C₉H₁₄PrN₃O₁₀S₃ (P-1, triclinic) by ML-HSE06 (remark: 4f levels left out) => estimated smallest valence-to-conduction band separation at the same k-point 4.29 eV
Be₃ZnSe₄ (I-42m, tetragonal) by ML-HSE06 => estimated smallest valence-to-conduction band separation at the same k-point 3.75 eV
VAg₃Te₃Se (Pmn2₁, orthorhombic) by ML-r²SCAN => estimated smallest valence-to-conduction band separation at the same k-point 0.57 eV
SrRhO₅SeBr (P-1, triclinic) by ML-HSE06 => estimated smallest valence-to-conduction band separation at the same k-point 3.29 eV